formula & theory & remark & formation energy [eV/atom] \\
\hline
amorphous Ge$_{16}$As$_{48}$Se$_{36}$ & ML-r2SCAN+rVV10 & a learned potential made the glass & -0.02 \\